Ag6 Al6 Ca1 Y1 Zr7 (P3m1) by ML-r2SCAN → atomic volume 20 Å3/atom
Cd6 Hg3 O16 Sc3 Zn3 (P31m) by ML-r2SCAN → atomic volume 14 Å3/atom